Machine-learning estimates for known or invented materials (not simulated directly).

A Ni$_\text{Al}$ center in AgNiAlS$_{3}$ (silver nickel aluminum sulfide) (space group P2$_{1}$2$_{1}$2$_{1}$, no. 19) was studied in ML-r²SCAN with HSE06 band edges (remark: further charges may be stable), where its (0/-) level relative to the valence band maximum equals 1.04 eV.